Q: What does an ML model of the study of adsorption in HSE06+D4 (starting from r2SCAN's structures) give for the InNbZr(101̄1) surface in P6̄2m?
A: The E_ads(H) from HSE06+D4 is -1.31 eV.

Q: What does ML-r2SCAN give for non-crystalline Co₅₃Fe₂₃Si₈N₁₆ (at.%) (remark: a learned potential made the glass)?
A: The mass per unit volume is 7.62 g/cc.

Q: What does ML-HSE06 give for FO₄PSn₂ in P1̄?
A: The predicted VBM–CBM gap is 3.73 eV.

Q: What does ML-r2SCAN with HSE06's shift give for non-crystalline B₂O₃–K₂O–SiO₂–Al₂O₃ (36.3 mol% B₂O₃, 33.6 mol% K₂O, 23 mol% SiO₂, 7.1 mol% Al₂O₃) (remark: a learned potential made the glass; this method failed a lab check)?
A: The predicted Tauc band gap is 6.20 eV.

Q: What does ML-r2SCAN give for the Bi₂F₈Sn(010) surface in C2/m (from the bulk band edges)?
A: The E_vac − E_VBM is 6.76 eV.

Task: estimate the ML-r2SCAN result for Hf2N in I41/amd.
Answer: room-temperature resistivity 38.3 μΩ-cm

Q: What does ML-r2SCAN+rVV10 give for dithallium selenide (Tl₂Se) in P31m?
A: The CBM effective mass is 0.35 m0.

Q: What does ML-r2SCAN give for Ba₁₂O₄₈Sr₄Ti₁₅Zr in R3m?
A: The B0 is 141 GPa.

Task: estimate the ML-r2SCAN+rVV10 result for C₂H₂K₂N₈O₅ in Pnna.
Answer: mh* 15.7 m0

Task: estimate the ML-r2SCAN with HSE06 band edges result for Pb on Ge's site in Y3CuGeSe7 in P63 (in the growth that favours it most) (remark: further charges may be stable).
Answer: midgap formation energy 1.53 eV

Q: What does ML-r2SCAN+rVV10 give for amorphous S79Zr12N9 oxynitride with 60% N (remark: a learned potential made the glass)?
A: The per-atom formation energy is -0.98 eV per atom.

Task: estimate the ML-r2SCAN result for the Ba₃O₉Y₄(101̄1) surface in R32 (from the bulk band edges).
Answer: E_vac − E_VBM 4.78 eV

Task: estimate the ML-r2SCAN+rVV10 result for caesium fluoride (CsF) in Fm3̄m.
Answer: enthalpy of formation -2.89 eV per atom

Q: What does ML-BEEF-vdW, on RPBE's structures give for the Ca₂PtSn₂(111) surface in C2/m?
A: The H adsorption energy (BEEF-vdW) is -0.15 eV.

Q: What does ML-r2SCAN+rVV10 give for the Ta(111)/single-layer PtS₂ junction?
A: The unrelaxed W_sep is 6.67 J m-2.

Task: estimate the ML-HSE06 result for O vacancy in GeO2 in Pca21 (remark: further charges may be stable).
Answer: ε(+/0) − Ev 2.23 eV

Q: What does ML-HSE06 give for O₈PaTaTbY in I4₁/amd (remark: 4f levels left out)?
A: The predicted VBM–CBM gap is 4.70 eV.

Task: estimate the ML-r2SCAN result for Ba3WO6 in I41/a.
Answer: r2SCAN electronic dielectric constant 4.12

Task: estimate the ML-r2SCAN result for HfO₂ with a crystalline TiSr metal gate (remark: a learned potential made the glass).
Answer: rigid work of separation 3.23 J m-2

Task: estimate the ML-r2SCAN with HSE06's shift result for non-crystalline TiO₂–Li₂O–Nb₂O₅ (65.8 mol% TiO₂, 24.2 mol% Li₂O, 10.1 mol% Nb₂O₅) (remark: a learned potential made the glass; this method failed a lab check).
Answer: predicted Tauc band gap 4.19 eV

Q: What does ML-DD-RSH-CAM give for the point defect Si_Al in AlInSb₂ in R3m (remark: further charges may be stable)?
A: The ε(+/0) − Ev is 1.14 eV.

Task: estimate the ML-r2SCAN result for Be₂O₇SiTm₂ in P4̄2₁m (remark: without LO-TO splitting).
Answer: maximum zone-center phonon frequency (no LO-TO splitting) 1051 1/cm

Q: What does ML-r2SCAN give for Cs₃ErO₃ in C2/m?
A: The r2SCAN electronic dielectric constant is 3.29.

Task: estimate the ML-r2SCAN+rVV10 with HSE06 band edges result for the Al(100)/single-layer MoTe₂ junction (remark: this method failed a lab check).
Answer: ΦBn 0.63 eV

Q: What does ML-r2SCAN with HSE06's shift give for non-crystalline Ge₅₆Te₁₉S₂₅ (at.%) (remark: a learned potential made the glass; this method failed a lab check)?
A: The predicted Tauc band gap is 0.47 eV.

Q: What does ML-r2SCAN give for HfO₂ with a BiV metal gate (remark: a learned potential made the glass)?
A: The rigid work of separation is 0.35 J m-2.

Task: estimate the ML-r2SCAN result for O₂₄P₆SbV₃ in C222.
Answer: modulus of elasticity in shear 49 GPa

Q: What does ML-r2SCAN+rVV10 give for the InSc₂Te(101̄4) surface in R3̄m?
A: The surface energy γ is 0.74 J m-2.

Q: What does ML-r2SCAN+rVV10 with HSE06 band edges give for the point defect La_Al in AlGa₂Sb₃ in I4̄m2 (remark: further charges may be stable)?
A: The ε(0/-) − Ev is 1.21 eV.

Task: estimate the ML-r2SCAN result for YC₂/Si(111), with Ba segregated at the interface.
Answer: interface energy 0.04 J m-2

Q: What does ML-r2SCAN with HSE06 band edges give for the point defect Geᵢ in barium tetragermanate (BaGe₄O₉) in P6̄c2 (in the growth limit that most favours this defect) (remark: further charges may be stable)?
A: The midgap formation energy is 0.83 eV.

Q: What does ML-r2SCAN give for Hf₂MoZn₃ in R3̄m?
A: The room-temperature resistivity is 28.4 μΩ-cm.